Estimated by a model fitted to DFT

Ba(110) on Al-ended Ti2AlC(0001) (211 MAX structure) by surrogate r²SCAN+rVV10 (remark: this method has passed no lab check, and failed one on pairs that react) -> work of separation 1.49 J/m²
P2₁/c MoO₂(100)/I4/m Nb₅Te₄(110) stack by surrogate r²SCAN+rVV10 -> work of separation 0.77 J/m²
Rh(111)/BaO(001) by surrogate r²SCAN+rVV10 (remark: this method failed a lab check: a work of adhesion's change between two substrates) -> work of separation 1.13 J/m²
P4̄2₁c Pd₄S(001)/P4/mmm FePt(001) stack by surrogate r²SCAN+rVV10 -> work of separation 4.09 J/m²